Output of a DFT surrogate for materials that may not exist (not first-principles results).

We ran ML-r2SCAN meta-GGA on YAu<sub>3</sub>Zn<sub>2</sub> in Cmmm, no. 65 and found that its bulk modulus B<sub>0</sub> is 114 GPa.
When Si<sub>0.42</sub>Ta<sub>0.34</sub>La<sub>0.24</sub>O<sub>1.594</sub>N<sub>0.304</sub> glass is calculated with ML-r2SCAN meta-GGA (remark: a learned potential made the glass), the ΔE<sub>f</sub> is -2.8 eV per atom.
We ran ML-HSE06 hybrid DFT on a fluorine-for-selenium substitution in AgZnScSe<sub>3</sub> in Cm, no. 8 (remark: further charges may be stable) and found that its (0/+) thermodynamic transition level above the valence band edge is 1.5 eV.
We ran ML-r2SCAN meta-GGA on BaAg<sub>2</sub>S<sub>4</sub> in F-43m, no. 216 and found that its high-frequency dielectric constant ε<sub>∞</sub> is 6.2.
We ran ML-HSE06 hybrid DFT on amorphous As17Si5Se72Te6 (remark: a learned potential made the glass) and found that its predicted E<sub>g</sub> (without band tails) is 2.1 eV.
We ran ML-r²SCAN with HSE06 band edges on the diamond(110)/VSn<sub>2</sub> interface (remark: this method failed a lab check) and found that its E<sub>c</sub> − E<sub>F</sub> at the interface is 4.2 eV.
We ran ML-r2SCAN meta-GGA on Sc<sub>2</sub>NiIn<sub>8</sub> in P4/mmm, no. 123 and found that its formation energy is -0.3 eV per atom.
When Sm2SMnO6 in P21/c is calculated with ML-r²SCAN+U, the effective mass of holes is 4 mₑ.
We ran ML-r²SCAN+rVV10 on the ZrCrIn<sub>4</sub>Se<sub>5</sub>S<sub>6</sub> (001) surface in P2<sub>1</sub>, no. 4 and found that its surface energy is 0.2 J/m^2.
When Cd3CaO4 in Pmn21 is calculated with ML-r2SCAN meta-GGA, the κ<sub>L</sub> (avg., isotopically pure, 300 K, r2SCAN-BTE) is 7 W/(m K).
When the (001) surface of Ca2ZrTaO6 in C2/m is calculated with ML-r2SCAN meta-GGA, the surface energy is 1.2 J/m^2.
We ran ML-r²SCAN+rVV10 on hexagonal Co(0001) grown on rhombohedral BaGeF<sub>6</sub>(01-12) (remark: this method failed a lab check) and found that its work of interfacial separation is 0.4 J/m^2.
When the InGaAs (37.5% In)/In<sub>0.5</sub>Al<sub>0.0625</sub>Ga<sub>0.4375</sub>As<sub>0.3125</sub>P<sub>0.6875</sub> heterojunction on GaAs(001) is calculated with ML-HSE06 + spin-orbit coupling (remark: this method failed a lab check), the conduction band offset E<sub>c</sub>(In<sub>0.5</sub>Al<sub>0.0625</sub>Ga<sub>0.4375</sub>As<sub>0.3125</sub>P<sub>0.6875</sub>) − E<sub>c</sub>(In<sub>0.375</sub>Ga<sub>0.625</sub>As) is 0.4 eV.
We ran ML-HSE06, on the structure from r²SCANh on CuCo(PO4)2 in P21/m and found that its electronic contribution to the relative permittivity at the HSE06 level is 4.8.
When paired S-on-V and V-on-S antisites in LuV<sub>6</sub>S<sub>8</sub> in P-3m1, no. 164 (charge: 0) is calculated with ML-r²SCAN+rVV10, the antisite pair formation energy (nearby sites) is 6.0 eV.
When CaMnF<sub>6</sub> in C2, no. 5 is calculated with ML-r²SCAN+U+rVV10, the effective mass of holes is 14 mₑ.